Surrogate-model predictions

formula, symmetry, case, method, result
rhombohedral lanthanum aluminium oxide, -, aluminum self-interstitial adjacent to lanthanum-site calcium, ML-predicted DFT-HSE06, binding energy (positive if they attract) (Ca_La(-1) + Al_i(+3) → Ca_La–Al_i(+2)) 1.24 eV
Ge (germanium), -, germanium self-interstitial adjacent to a substitutional phosphorus dopant, ML-predicted DFT-HSE06, binding energy (positive if they attract) (P_Ge(+1) + Ge_i(0) + e⁻ → P_Ge–Ge_i(0)) 0.8 eV
monoclinic gallium sesquioxide, -, gallium self-interstitial adjacent to a vacancy on the oxygen sublattice, surrogate DFT-HSE06, binding energy (positive if they attract) (v_O(0) + Ga_i(+1) → v_O–Ga_i(+1)) 1.12 eV
alpha-quartz germanium(IV) oxide, -, germanium-site titanium adjacent to germanium-site phosphorus, surrogate DFT-HSE06, binding energy (positive if they attract) (P_Ge(-1) + Ti_Ge(0) → P_Ge–Ti_Ge(-1)) 0.81 eV
sapphire (aluminum(III) oxide), -, oxygen-site phosphorus adjacent to oxygen-site nitrogen, ML-predicted DFT-HSE06, binding energy (positive if they attract) (N_O(-1) + P_O(0) → N_O–P_O(-1)) 0.34 eV
ZnO (zinc monoxide), -, zinc-site zirconium adjacent to zinc-site yttrium, ML-estimated DFT-HSE06, binding energy (positive if they attract) (Y_Zn(+1) + Zr_Zn(+2) + e⁻ → Y_Zn–Zr_Zn(+2)) -0.53 eV
GaN (gallium mononitride), -, nitrogen-site sulfur adjacent to gallium-site manganese, estimated DFT-HSE06, binding energy (positive if they attract) (between neutral defects) 2.45 eV
o-hafnium(IV) oxide, Pca2_1, copper in an interstitial position adjacent to a vacancy on the hafnium sublattice, ML-predicted DFT-HSE06, binding energy (positive if they attract) (v_Hf(-4) + Cu_i(+1) → v_Hf–Cu_i(-3)) 2.78 eV